- melt-quenched amorphous Te0.63S0.17As0.13Ge0.07: ML-r²SCAN+rVV10 (remark: a learned potential made the glass) Young's modulus (Y) 18.8 GPa
- K4TaNb3O12 in R3, neutral Ta vacancy, Ta-rich: ML-r²SCAN ΔEf 15.12 eV
- Im-3m Li(110) on Fm-3m LiI(100), fit 2: ML-r²SCAN+rVV10 (remark: this method failed a lab check) interfacial work of separation 0.27 J/m²
- K3Bi(10-10)/4H SiC(0001)A interface, fit 2: ML-r²SCAN+rVV10 (remark: this method failed a lab check) interfacial work of separation 1.25 J/m²
- Bi2S6O21 in P-1, no. 2, N-on-O substitution: ML-r²SCAN+rVV10 with HSE06 band edges (remark: further charges may be stable) ε(0/-) − Ev 1.98 eV
- CaPdSn2O6 in Cmmm: ML-HSE predicted band gap 2.09 eV
- FeCrBeO4(001) surface in Fmmm, no. 69: ML-r²SCAN+U+rVV10 ionization potential 5.61 eV
- TaIr on InGaP2(001): ML-r²SCAN interfacial energy 0.84 J/m²
- MgCo3N(211) surface in Pm-3m, no. 221: ML-RPBE H adsorption energy (RPBE) -0.68 eV
- TiZrBa2O6 in Fm-3m, no. 225, Sr-on-Ba substitution: ML-HSE (remark: further charges may be stable) ε(+/0) − Ev 0.36 eV
- amorphous Al58As32Sc5Sr5 oxide: ML-HSE (remark: a learned potential made the glass) predicted Eg (with band tails) 4.94 eV
- film of Cd(0001) on HfO2(110) (polar orthorhombic hafnia structure): ML-r²SCAN+rVV10 with HSE06 band edges n-type Schottky barrier height 2.49 eV